Learned estimates of DFT results (not calculations).

We ran ML-DFT (r2SCAN) on an isolated Hf solute atom in face-centered cubic platinum and found that its dissolution energy from the elemental solute is -4.50 eV.
We ran ML-DFT (r2SCAN) on an isolated Ga solute atom in face-centered cubic palladium and found that its dissolution energy from the elemental solute is -2.02 eV.
When an isolated W solute atom in elemental tantalum (Fm-3m) is calculated with ML-DFT (r2SCAN), the dissolution energy from the elemental solute is -0.20 eV.
When an isolated Ti solute atom in β-wolfram is calculated with ML-DFT (r2SCAN), the dissolution energy from the elemental solute is -0.39 eV.
When an isolated Mn solute atom in aluminium (I4$_{1}$/amd) is calculated with ML-DFT (r2SCAN), the dissolution energy from the elemental solute is -0.54 eV.
When a dilute Te solute in V (Im-3m) is calculated with ML-DFT (r2SCAN), the dissolution energy from the elemental solute is -0.45 eV.